Values estimated by a neural network for real and hypothetical materials (not simulated directly).

La3In11 (#71)
functional: ML-r2SCAN
cohesive energy of the solid: 3.2 eV per atom

KTl2RhBr6 (#164)
functional: ML-r2SCAN+rVV10
cohesive energy of the solid: 3.0 eV per atom

TiVAl (#189)
functional: ML-r2SCAN
cohesive energy of the solid: 4.5 eV per atom

S2B3 (C2/m)
functional: ML-r2SCAN
cohesive energy of the solid: 5.3 eV per atom

CaBa2Rh2 (#139)
functional: ML-r2SCAN
cohesive energy of the solid: 3.6 eV per atom

ScRhO3 (Pnma)
functional: ML-r2SCAN
cohesive energy of the solid: 6.0 eV per atom

NaZn4As3 (P4/mmm)
functional: ML-r2SCAN+rVV10
cohesive energy of the solid: 2.4 eV per atom

Mg3Zn3Ga16Ir5Pt7 (#47)
functional: ML-r2SCAN
cohesive energy of the solid: 4.4 eV per atom